Rough figures, taken from calculations and perturbed at random

Within approximate HSE06, a complex of silicon at the hafnium position and a native oxygen interstitial in orthorhombic hafnium oxide (HfO2) in Pca2_1, orthorhombic (remark: some electrons of Si_Hf–O_i(-4) may be the host's own) is found to have a binding energy (positive if they attract) (Si_Hf(-2) + O_i(-2) → Si_Hf–O_i(-4)) of 0.25 eV.
Within approximate HSE06, a complex of aluminum at the silicon position and oxygen at the carbon position in 4H-silicon carbide is found to have a binding energy (positive if they attract) (Fermi level at the valence band's top) of 2.08 eV.